Values estimated by a neural network for possibly hypothetical materials

* triclinic O₇P₂Ti [P1, No. 1]: ML-r2SCAN+U static k value 12
* trigonal La₂O₃ [P31c, No. 159]: ML-r2SCAN static k value 27
* Cu4SeS3F24 [P21/c]: ML-r2SCANh static k value 5.3
* monoclinic Cd₃Ge₂Rb₂S₈ [C2, No. 5]: ML-r2SCAN and r2SCAN+rVV10 static k value 9
* monoclinic AsPSnZn [Cc, No. 9]: ML-r2SCAN static k value 14
* Zr3O3N2 [Cm]: ML-r2SCAN static k value 19
* triclinic NbO₅Se [P1, No. 1]: ML-r2SCAN static k value 19
* orthorhombic MnSe₃Th [Cmcm, No. 63]: ML-r2SCAN and r2SCAN+rVV10 static k value 26
* triclinic Ag₃PbS₂₁Si₂Tb₉ [P1̄, No. 2]: ML-r2SCAN static k value 19
* Ce2Pu8HfPdO24 [I4/mmm]: ML-r2SCAN static k value 26
* rhombohedral AlLuO₃ [R3̄c, No. 167]: ML-r2SCANh static k value 25
* monoclinic AgH₇C₅O₂ [P2₁/c, No. 14]: ML-r2SCAN static k value 4.6
* monoclinic BaCo₂S₃ [Pm, No. 6]: ML-r2SCAN and PBEsol+U static k value 20
* monoclinic BiCa₂CsF₁₄O₃Ti₃ [Cc, No. 9]: ML-r2SCANh static k value 13
* tetragonal BiO₄V [I4₁/amd, No. 141]: ML-r2SCAN static k value 54
* Cs6Cr2O7 [P21/c]: ML-r2SCAN+U and HSE06 static k value 11
* monoclinic CaLa₂O₈Rb₂ [Cm, No. 8]: ML-r2SCAN static k value 12
* orthorhombic ordered Hf₀.₁₂₅Ti₀.₈₇₅O₂ [Immm, No. 71]: ML-HSE06 static k value 138
* monoclinic Ga₃InMg₂O₁₃Ta₂ [Pc, No. 7]: ML-r2SCAN static k value 22
* monoclinic BaCuInS₃ [Cm, No. 8]: ML-r2SCAN and r2SCAN+rVV10 static k value 12
* Na2NbO2(PO4) [C2/c]: ML-r2SCANh static k value 10
* orthorhombic LiO₃ [Imm2, No. 44]: ML-r2SCAN and HSE06 static k value 8
* monoclinic Ba₂Br₆Cd [C2/m, No. 12]: ML-r2SCAN+D4 static k value 10
* monoclinic F₆KPSe₃ [C2/m, No. 12]: ML-r2SCAN and r2SCAN+rVV10 static k value 6.5
* Y12RuTa3O28 [P2]: ML-r2SCAN and HSE06 static k value 21
* triclinic CoCr₂O₁₄Te₂Y₂ [P1̄, No. 2]: ML-r2SCAN+U and HSE06 static k value 12
* serrabrancaite (MnPO₄·H₂O): ML-r2SCAN+U and HSE06 static k value 7
* Hf3TiMn4O12 [R3m]: ML-HSE06 static k value 27
* orthorhombic AgAsCs₂ [Cmcm, No. 63]: ML-r2SCAN and r2SCAN+rVV10 static k value 11
* monoclinic LaO₄SSiY [P2, No. 3]: ML-r2SCAN static k value 17
* MgCoSnO4 [Imma]: ML-r2SCAN static k value 9
* monoclinic In₅P₃S₃ [Cm, No. 8]: ML-r2SCANh static k value 11